La4Y2Sc8Si4Pt9 (Cmce) | ML-r2SCAN | ρλ product along the least favorable axis: 67 ×10⁻¹⁶ Ω m²
magnesium titanate (R-3) | ML-r2SCAN | stabilisation energy of the hole polaron: 359 meV